Within ML-r²SCAN+rVV10, Cs5 H10 Na2 S10 Tl3 (I4/m, No. 87) is found to have a hole mass of 4 m_e.
YSi(010) (Cmcm) on Tm2O2S(0001) (P-3m1) was studied in ML-r²SCAN+rVV10 with HSE06 band edges (remark: this method failed a lab check; 4f levels left out), where its electron barrier equals 0.7 eV.